Estimates for ideal, clean interfaces

ML-r2SCAN+rVV10 predicts that the YH2(111)/AuZn(111) interface has a work of separation of 1.97 J/m2.
ML-r2SCAN+rVV10 gives the NbRh3(110)/GaAs(110) interface (remark: this method failed a lab check: work of separation) a work of separation of 3.25 J/m2.
ML-r2SCAN+rVV10 predicts that the MnPS3(001)/InS(010) interface has a work of separation of 0.22 J/m2.
ML-r2SCAN+rVV10 predicts that the AlSb(100)/NaBr(100) interface has a work of separation of 0.29 J/m2.
ML-r2SCAN+rVV10 predicts that the InGaP2(100) [zincblende (110)]/rhombohedral InSe(0001) interface has a work of separation of 0.21 J/m2.
ML-r2SCAN+rVV10 gives P4/mmm CoPt(001) on Fm-3m BaSe(100) (remark: this method failed a lab check: work of separation) a work of separation of 1.31 J/m2.
ML-r2SCAN+rVV10 predicts that Pm-3m LaMg(110) on I41md NbP(001) has a work of separation of 3.31 J/m2.
ML-r2SCAN+rVV10 predicts that Pnma BaCO3(100) on Pnma MgB4(001) has a work of separation of 0.97 J/m2.
ML-r2SCAN+rVV10 predicts that the Si(100)/LiBr(100) interface has a work of separation of 0.35 J/m2.
ML-r2SCAN+rVV10 gives the NbSe2(0001)/TiB(001) interface a work of separation of 2.27 J/m2.
ML-r2SCAN+rVV10 gives the GaS(0001)/SrF2(111) interface a work of separation of 0.23 J/m2.
ML-r2SCAN+rVV10 gives the hexagonal NbN(10-11)/Ba2Nb5O9(001) interface a work of separation of 2.32 J/m2.
ML-r2SCAN+rVV10 gives the Nb2C(011)/Ti(10-11) interface a work of separation of 4.14 J/m2.
ML-r2SCAN+rVV10 gives Pm-3m LaCd(111) on P63/mmc Ru(0001) a work of separation of 3.08 J/m2.
ML-r2SCAN+rVV10 gives the V3Sb(100)/polar orthorhombic ZrO2(110) interface (remark: this method failed a lab check: work of separation) a work of separation of 2.58 J/m2.
ML-r2SCAN+rVV10 gives the Ti5Al2C3(0001)/Cu3Al(001) interface a work of separation of 3.99 J/m2.
ML-r2SCAN+rVV10 gives P42/mnm IrO2(101) on Pm-3m HoTl(111) a work of separation of 4.47 J/m2.
ML-r2SCAN+rVV10 gives the Ti2AlC(0001)/HoHg(110) interface a work of separation of 3.02 J/m2.
ML-r2SCAN+rVV10 gives Pnma NaMgF3(010) on P-3m1 BaMg2As2(0001) a work of separation of 0.9 J/m2.
ML-r2SCAN+rVV10 gives Sr(001)/Ti-ended Ti5Si3(10−11) (Mn5Si3 structure) (remark: this method has passed no lab check, and failed one on pairs that react) a work of separation of 1.68 J/m2.
ML-r2SCAN+rVV10 predicts that the SiC(110) [F-43m]/SnS2(0001) interface has a work of separation of 0.86 J/m2.
ML-r2SCAN+rVV10 gives the MnAs(10-11)/Zr3AlN(001) interface a work of separation of 2.82 J/m2.
ML-r2SCAN+rVV10 predicts that Ibam Ti6Ge5(010) on I4/mcm Ir3Si(001) has a work of separation of 4.67 J/m2.
ML-r2SCAN+rVV10 gives the PtGe2(110)/tetragonal BaTiO3(110) interface (remark: this method failed a lab check: work of separation) a work of separation of 1.12 J/m2.